Within ML-r2SCAN with HSE06 band edges, Mo3Os/InP(001) (remark: this method failed a lab check) is found to have an electron barrier of 0.39 eV.